| Compound | Space group | System | Theory | Remark | Result |
|---|---|---|---|---|---|
| Au solute in Cu at 900 K | - | - | ML-r²SCAN | - | free energy of grain boundary segregation -0.3 eV |
| Sn₈BeZn₇Cu₁₆Se₂₄S₈ | P1 | - | ML-r²SCAN | - | shear modulus 28 GPa |
| scandium aluminate (ScAlO₃) | Pnma | oxygen diffusion via vacancies, ion charge: -2, path: the easiest | ML-r2SCAN on a learned potential's paths | - | migration energy 0.8 eV |
| cubic LaSn₃(100) contact on orthorhombic Bi₂MoO₆(110) | - | - | ML-r2SCAN+rVV10 with HSE06 band edges | this method failed a lab check | electron injection barrier 0.0 eV |